# Predictions of a model fitted to DFT for materials that may not exist

compound  symmetry  theory  elastic modulus c33 [GPa]
Mg1 Ti5 Zn4  No. 51  ML-r2SCAN  159
Ba2VF6  P21/c  ML-r2SCAN+U  62
SrNbNi9W  P1  ML-r2SCAN  247
Ba2TaNbO7  P63/m  ML-r2SCAN  167
HfScNiP2  P63mc  ML-r2SCAN  219
Ca4In3Ga  Pmm2  ML-r2SCAN  66
V3Cu2SnAsO14  P-1  ML-r2SCAN and HSE06  142
Cu1 Ir7 La4 Si4  No. 8  ML-r2SCAN  232
Au3 Ga4 Gd1 In2 Y2  No. 187  ML-r2SCAN  130
Ru1 Ta2 Te6  No. 12  ML-r2SCAN+rVV10  92
Ca1 F4 Sr1  No. 8  ML-r2SCAN+U  120
Au4 Ga3 Sr2 Tl1  No. 123  ML-r2SCAN  96
Co8 Mg3 P1  No. 160  ML-r2SCAN  250
Y2HfS5  Cmcm  ML-r2SCAN  118
Au1 Ga3 Mg4  No. 123  ML-r2SCAN  75
In1 Ni2 Sr1  No. 166  ML-r2SCAN  83